Estimates, from a fitted model

# ML-estimated bulk modulus B [GPa]; ML-estimated Debye temperature [kelvin]
monoclinic KS4Te2 (#10): 17.6, 169
Ba3NbMoS0.02O8.48: 68, 323
HfTi2 (Fd-3m): 104, 270
O3Pr: 104, 348
AgMg2Sc5Se16Zn6: 60, 248
Tl4Se3: 22.1, 111
FeTi0.04Ge0.96O6H6: 73, 512
Ru0.48Rh0.52: 286, 490
Ag3As: 86, 195
Ba2Co2O5: 102, 327
Se6Sr: 21.6, 171
K2BaNdF7: 43.8, 280
Rb2AlI5: 9.6, 102
V0.5Zr0.5: 109, 213
Eu(NiSi3)4: 132, 503
AlI4Mg2O16Ta: 46.8, 310
Al0.26Ga0.74PO4: 39.6, 429
Mg0.62Fe2.38O4: 189, 583
Al3P2Sb: 78, 408
Bi0.015Sn0.985: 51, 194
Sr2Ti2Cu2NiO2: 89, 316
BrCaCl: 21.2, 206
CoMo2O6W: 174, 420
Mn85Si15: 116, 460